* monoclinic Ta₆Zr [C2/m, No. 12]: ML-r2SCAN meta-GGA imaginary permittivity ε″ at 633 nm 9.5
* tetragonal ZrIr₄Al₅ [P4/mmm, No. 123]: ML-r2SCAN meta-GGA imaginary permittivity ε″ at 633 nm 17.3
* monoclinic PrAl₄Ga₂Cu₃ [P2₁/m, No. 11]: ML-r2SCAN meta-GGA imaginary permittivity ε″ at 633 nm 28.7
* tetragonal W₂AlSn₃ [P4mm, No. 99]: ML-r2SCAN meta-GGA imaginary permittivity ε″ at 633 nm 18.1
* YbAl13 [Fm-3c]: ML-r2SCAN meta-GGA imaginary permittivity ε″ at 633 nm 31.1
* orthorhombic YPt₅Au₇ [Imm2, No. 44]: ML-r2SCAN meta-GGA imaginary permittivity ε″ at 633 nm 18.5
* trigonal Y₂ScAl₆Au₉ [P3m1, No. 156]: ML-r2SCAN meta-GGA imaginary permittivity ε″ at 633 nm 18.8
* Ba2LaNi3B6Rh3 [Ibam]: ML-r2SCAN meta-GGA imaginary permittivity ε″ at 633 nm 16.7
* rhombohedral Y₈As₃Te₄Se [R3̄m, No. 166]: ML-r²SCAN+rVV10 imaginary permittivity ε″ at 633 nm 4.9
* tetragonal SrAuAl [P4/nmm, No. 129]: ML-r2SCAN meta-GGA imaginary permittivity ε″ at 633 nm 17.9
* orthorhombic V₆GaGe [Cmce, No. 64]: ML-r2SCAN meta-GGA imaginary permittivity ε″ at 633 nm 26.3
* tetragonal Pt₉AgCa₂ [P4/mmm, No. 123]: ML-r2SCAN meta-GGA imaginary permittivity ε″ at 633 nm 21.0
* orthorhombic Zr₅Fe₉Si₂Ge₈ [Cmcm, No. 63]: ML-r2SCAN meta-GGA imaginary permittivity ε″ at 633 nm 21.0
* SrCaGe3Au [Fmmm]: ML-r2SCAN meta-GGA imaginary permittivity ε″ at 633 nm 15.4
* tetragonal CrCo₂Ti [P4/mmm, No. 123]: ML-r2SCAN meta-GGA imaginary permittivity ε″ at 633 nm 22.0
* triclinic Sr₁₃Ir₂ [P1̄, No. 2]: ML-r2SCAN meta-GGA imaginary permittivity ε″ at 633 nm 7.4
* La2CF [R-3m]: ML-r2SCAN meta-GGA imaginary permittivity ε″ at 633 nm 4.6
* tetragonal HfCoIn₅ [P4/mmm, No. 123]: ML-r2SCAN meta-GGA imaginary permittivity ε″ at 633 nm 25.1
* monoclinic Zr₄Ni₂S [C2/m, No. 12]: ML-r2SCAN meta-GGA imaginary permittivity ε″ at 633 nm 18.7
* La3Ir2Pd2Ga4 [Immm]: ML-r2SCAN meta-GGA imaginary permittivity ε″ at 633 nm 17.1
* cubic LuIn₃ [Pm3̄m, No. 221]: ML-r2SCAN meta-GGA imaginary permittivity ε″ at 633 nm 30.9
* tetragonal Ta₅Ga₄ [I4/m, No. 87]: ML-r2SCAN meta-GGA imaginary permittivity ε″ at 633 nm 21.2
* Sr8Ca7YFe24 [Cmcm]: ML-r2SCAN meta-GGA imaginary permittivity ε″ at 633 nm 13.8
* Sr2Pd4Ge3Sb [P-4m2]: ML-r2SCAN meta-GGA imaginary permittivity ε″ at 633 nm 10.7
* monoclinic Mn₉I₂ [P2₁/m, No. 11]: ML-r²SCAN+rVV10 imaginary permittivity ε″ at 633 nm 13.8
* MgAl2Hg2 [I4/mmm]: ML-r2SCAN meta-GGA imaginary permittivity ε″ at 633 nm 35.0
* cubic Ni₁₀MoPtS₁₆ [F4̄3m, No. 216]: ML-r2SCAN meta-GGA imaginary permittivity ε″ at 633 nm 18.1
* hexagonal Sc₂Ru₃Sn [P6₃/mmc, No. 194]: ML-r2SCAN meta-GGA imaginary permittivity ε″ at 633 nm 26.2
* monoclinic Sr₃Si₂In₃ [C2/m, No. 12]: ML-r2SCAN meta-GGA imaginary permittivity ε″ at 633 nm 16.1
* Pu3Al3Ga4Co2Ru3 [Cm]: ML-r2SCAN meta-GGA imaginary permittivity ε″ at 633 nm 22.1
* La3Fe2Sn4 [P21/m]: ML-r2SCAN meta-GGA imaginary permittivity ε″ at 633 nm 17.8
* cubic Ta₂CrRu [Fm3̄m, No. 225]: ML-r2SCAN meta-GGA imaginary permittivity ε″ at 633 nm 37.0